Y<sub>2</sub>Pd<sub>3</sub>CuGa<sub>4</sub> (space group P-4m2, tetragonal)
functional: ML-r²SCAN
states at the Fermi level: 0.564 per eV per atom

Lu<sub>2</sub>CoPbN (space group P4/mmm, tetragonal)
functional: ML-r²SCAN
mean interband ε2 from 800 to 2500 nm: 25.2